Machine-learning estimates, not calculations

Formula & Theory & Work of separation W_sep [J/m^2] \\
\hline
I4/m Ti4O5(001) on I4/m Nb4N5(100) & estimated r²SCAN+rVV10 & 2.36 \\